Learned estimates of DFT results for real and hypothetical materials (not first-principles results):

When stannous sulfate (P21/c) (at a temperature of 300 K) is calculated with ML-r2SCAN meta-GGA, the κ_lat (c axis) is 0.8 W/m-K.
When GaPtS6Ta (P42nm) (at a temperature of 300 K) is calculated with ML-r2SCAN meta-GGA, the κ_lat (c axis) is 5 W/m-K.
We ran ML-r2SCAN+U on CoCl2·H2O (Pna21) (at a temperature of 300 K) and found that its κ_lat (c axis) is 1.5 W/m-K.
We ran ML-r2SCAN meta-GGA on AlInO6Te (P42nm) (at a temperature of 300 K) and found that its κ_lat (c axis) is 17 W/m-K.
When MoN3Y (P21/m) (at a temperature of 300 K) is calculated with ML-r2SCAN meta-GGA, the κ_lat (c axis) is 10 W/m-K.
We ran ML-r2SCAN meta-GGA on S5ScSrV (P3121) (at a temperature of 300 K) and found that its κ_lat (c axis) is 1.0 W/m-K.
We ran ML-r2SCAN+rVV10 on K2MnSe2 (Ibam) (at a temperature of 300 K) and found that its κ_lat (c axis) is 2.0 W/m-K.
We ran ML-r2SCAN meta-GGA on AsBa2BiO6 (Cmc21) (at a temperature of 300 K) and found that its κ_lat (c axis) is 1.9 W/m-K.
When Co30O32SrTa (P4/mmm) (at a temperature of 300 K) is calculated with ML-r2SCAN+U, the κ_lat (c axis) is 7 W/m-K.
When AlCo2Nb2Sb (I-42d) (at a temperature of 300 K) is calculated with ML-r2SCAN meta-GGA, the κ_lat (c axis) is 17 W/m-K.
When Li3O4Pa (C2/c) (at a temperature of 300 K) is calculated with ML-r2SCAN meta-GGA, the κ_lat (c axis) is 2.8 W/m-K.
When Li2Na3Rb15S10 (C2/c) (at a temperature of 300 K) is calculated with ML-r2SCAN+rVV10, the κ_lat (c axis) is 0.7 W/m-K.
When Ag2In2S3Te (C2) (at a temperature of 300 K) is calculated with ML-r2SCAN+rVV10, the κ_lat (c axis) is 0.6 W/m-K.
When CaBPO5 (P3121) (at 300 K) is calculated with ML-r2SCAN meta-GGA, the κ_lat (c axis) is 3.2 W/m-K.
We ran ML-r2SCAN meta-GGA on Ca3LiO6Sb (R-3c) (at a temperature of 300 K) and found that its κ_lat (c axis) is 2.6 W/m-K.
We ran ML-r2SCAN+rVV10 on BaCCsP2 (P-1) (at a temperature of 300 K) and found that its κ_lat (c axis) is 0.8 W/m-K.
When AgAl2LiSb4Te8 (P-1) (at a temperature of 300 K) is calculated with ML-r2SCAN+rVV10, the κ_lat (c axis) is 0.5 W/m-K.
We ran ML-r2SCAN meta-GGA on Be2SeTe (P-4m2) (at a temperature of 300 K) and found that its κ_lat (c axis) is 42 W/m-K.
When Gd3O4F (Cmcm) (at 300 K) is calculated with ML-r2SCAN meta-GGA, the κ_lat (c axis) is 6 W/m-K.
We ran ML-r2SCAN meta-GGA on CsBa2(AsO4)3 (R-3c) (at 300 K) and found that its κ_lat (c axis) is 0.7 W/m-K.
When CaMn4O11Ti (P-42m) (at a temperature of 300 K) is calculated with ML-r2SCAN+U, the κ_lat (c axis) is 4 W/m-K.
We ran ML-r2SCAN meta-GGA on BiF6Rh (P-1) (at a temperature of 300 K) and found that its κ_lat (c axis) is 2.7 W/m-K.
We ran ML-r2SCAN meta-GGA on Ge2MoO7 (Cm) (at 300 K) and found that its κ_lat (c axis) is 2.9 W/m-K.
When HgO2Zn (Pmc21) (at a temperature of 300 K) is calculated with ML-r2SCAN meta-GGA, the κ_lat (c axis) is 4 W/m-K.